According to ML-r²SCAN+rVV10, a-Ti0.81Sn0.1Ta0.09O2.04 (remark: a learned potential made the glass) has a mass per unit volume of 4.69 g cm⁻³. According to ML-r2SCAN, amorphous Zr67Si29P4 (remark: a learned potential made the glass) has a mass per unit volume of 5.85 g cm⁻³. According to ML-r²SCAN+rVV10, amorphous Si60La31Zn9 oxide (remark: a learned potential made the glass) has a mass per unit volume of 4.02 g cm⁻³. According to ML-r²SCAN+rVV10, amorphous Hf51W29Ni20 oxide (remark: a learned potential made the glass) has a mass per unit volume of 7.58 g cm⁻³. According to ML-r²SCAN+rVV10, amorphous Si29Sn28Zn27Ga16 oxide (remark: a learned potential made the glass) has a mass per unit volume of 4.80 g cm⁻³. According to ML-r2SCAN, Sr0.62Ga0.27Mo0.11 metallic glass (remark: a learned potential made the glass) has a mass per unit volume of 3.68 g cm⁻³. According to ML-r²SCAN+rVV10, amorphous Si89B11 oxynitride with 20% N (remark: a learned potential made the glass) has a mass per unit volume of 2.32 g cm⁻³. At the ML-r²SCAN+rVV10 level, a-Si0.11As0.1Sb0.21Se0.58 (remark: a learned potential made the glass) shows a mass per unit volume of 4.46 g cm⁻³. According to ML-r²SCAN+rVV10, amorphous P63Y37 oxynitride with 32% N (remark: a learned potential made the glass) has a mass per unit volume of 3.75 g cm⁻³. At the ML-r²SCAN+rVV10 level, amorphous Ag85Nb15 oxide (remark: a learned potential made the glass) shows a mass per unit volume of 7.28 g cm⁻³. According to ML-r2SCAN, Zr0.56Fe0.29Ta0.04B0.11 metallic glass (remark: a learned potential made the glass) has a mass per unit volume of 7.13 g cm⁻³. According to ML-r²SCAN+rVV10, amorphous silicon boron oxynitride (B/(Si+B) = 0.2, N/(N+O) = 0.36) (remark: a learned potential made the glass) has a mass per unit volume of 2.43 g cm⁻³.